Estimated by a model fitted to DFT

compound; space group; case; functional; result
baddeleyite-type hafnium oxide; -; complex formed by a silver substitutional on hafnium and a fluorine substitutional on oxygen; surrogate HSE06; pairing energy (Ag_{Hf} (q = -3) + F_{O} (q = +1) -> (Ag_{Hf}-F_{O}) (q = -2), positive = bound) 1.38 eV
wurtzite AlN; P63mc; I on N's site next to interstitial N; ML-estimated HSE06; pairing energy (I_{N} (q = +2) + N_{i} (q = 0) -> (I_{N}-N_{i}) (q = +2), positive = bound) -0.31 eV